Q: What does ML-r²SCAN give for an ordered Hg0.5Mg0.5GeAs2(2 1 1) slab in I-4, No. 82?
A: The surface energy σ is 0.61 J m⁻².